We take the ML-estimated heat of formation of uranium sesquioxide to be -3.37 eV/atom.
Nominal ML-estimated volume per atom of La0.4Th0.6N3: 15.21 Å³